Output of a DFT surrogate for materials that may not exist

ML-r2SCAN+U predicts that O3Sc2 (210) (Pna21, No. 33) (from the bulk band edges) has an ionization energy of 6.6 eV.